A fitted model's guesses for real and hypothetical materials (not first-principles results).

Formula; Symmetry; Method; Bulk modulus [GPa]
SrCaNiGa; R3m, no. 160; ML-r2SCAN+rVV10; 26
Ca3ScBi2; Immm, no. 71; ML-r2SCAN+rVV10; 40
La6Zn3In3Cu4Ir2; P-62m; ML-DFT (r2SCAN); 72
Fe10Ni3Pd9Pt6; Pmmn, no. 59; ML-DFT (r2SCAN); 200
Sr3Ca3Sb2N2; P63/mmc, no. 194; ML-r2SCAN+rVV10; 53
NaYAsH; P4/nmm, no. 129; ML-r2SCAN+rVV10; 55
Sr2AgCuP2; P-6m2; ML-DFT (r2SCAN); 66
BaFeSi; Pmmn, no. 59; ML-r2SCAN+rVV10; 28
La2CoSb2As4Pd; P-6, no. 174; ML-DFT (r2SCAN); 87
La2SnAs; R-3m, no. 166; ML-DFT (r2SCAN); 56
Pt2AsP3; P21; ML-r2SCAN+rVV10; 184
AuPtSb3; P21/c, no. 14; ML-DFT (r2SCAN); 96
SrAl4ZnTe4Se4; Fd-3m, no. 227; ML-DFT (r2SCAN); 49
Y6IrI10; P-1, no. 2; ML-r2SCAN+rVV10; 21
LaInBiSb; C2221, no. 20; ML-DFT (r2SCAN); 53
Th4SbTe3; P4/mmm; ML-DFT (r2SCAN); 83
DyLa3S6; I41/amd; ML-DFT (r2SCAN); 67
Fe2LaMg3O7; I4/mmm, no. 139; ML-DFT (r2SCAN); 166
Sr3Al5Ni4Ge5; Pmm2; ML-DFT (PBEsol); 81
Mg4Al3Ni8; C2/m, no. 12; ML-DFT (r2SCAN); 121
NbMoB3; Cmcm, no. 63; ML-DFT (r2SCAN); 307
ScPd12Bi3; P4/mmm, no. 123; ML-DFT (r2SCAN); 147
Ba5Sr2Pr2Al9Tc8; Pmn21, no. 31; ML-DFT (r2SCAN); 46
KLuMg6Se4S4; P-3m1, no. 164; ML-DFT (r2SCAN); 51